## rhombohedral neodymium indate (NdInO3) (R3c, No. 161), (11-20) face
ML-DFT (r2SCAN) results
remark: 4f levels left out
ionization potential: 6.07 eV

## orthorhombic RaZrS3 (Pnma, No. 62), (100) face
ML-r2SCAN+rVV10 results
ionization potential: 6.06 eV

## Bi2OTe2 (P4/nmm), (100) surface
ML-r2SCAN+rVV10 results
ionization potential: 4.88 eV

## monoclinic Sr2GdOsO6 (P2_1/c, No. 14), (010) face
ML-DFT (r2SCAN) results
ionization potential: 4.49 eV